Surrogate-model predictions

## cubic In2O3 (space group Ia-3), migration of the W_In–V_In pair, bixbyite, q=-2
ML-estimated r²SCAN results
migration barrier: 3.15 eV

## orthorhombic YF3 (space group Pnma), migration of the S interstitial, orthorhombic, q=-2
ML-estimated r²SCAN results
migration barrier: 1.19 eV